Estimates, from a fitted model

ML-estimated formation enthalpy [eV/atom]
Ag2 Fe1 O4 Sn1: -1.17
Al0.98B0.02H3O3: -1.93
Mg3 Sb1: -0.30
Al7 Co5 Tm1: -0.52
As1 Na1: -0.40
Br4 O1 Te1: -0.45
Br5 Ge1 H1: -0.57
NbGa1.2Cu0.8: -0.32
Pr3Bi: -0.62
EuBi2S4: -0.96
F3Ge2: -1.95
Al2 Mn1 Zr1: -0.44
Nd1 O3 Y1: -3.84
CoPH2O5: -1.72
KAgS: -0.79
Ge3 Nb1: -0.30
Cl6 Mn1 Tl2 (P-3m1, no. 164): -1.19
Al6 Lu1 Sn6: -0.15
PCl5: -0.75
P3 Si13: -0.11
ClF2 (Fm-3m): -0.71
Ba1 O11 P4 (P-1, no. 2): -2.63
Er0.1Ho0.9Mg2: -0.11
O13 P4 Pb2 Pr2: -2.69
Al3 O4: -3.46
Pr1 Ru4 Sn12: -0.29
Zn2OCl0.72Br0.28: -1.42
Cu1 Ga2 Mg1: -0.19
ScFeS3: -1.35
Li1 P2: -0.48
C2 Fe3: 0.06
Al1 Sr2: -0.15